Surrogate-model predictions

Mg on Si's site next to Si on C's site in 4H-SiC [P63mc] was studied in ML-predicted HSE06 (remark: shallow levels aren't counted), where its trap depth Ec − Et (2+/3+) equals 2.97 eV. The (Al_Zr + As_Zr) complex in baddeleyite (zirconia) was studied in estimated HSE06 (remark: shallow levels aren't counted), where its trap depth Ec − Et (2-/0) equals 1.87 eV.